ML estimates:

ML-DFT (r2SCAN) run on hexagonal C2CuInV4 (space group P-6m2, #187) finished: lowest plasma frequency = 1.95 eV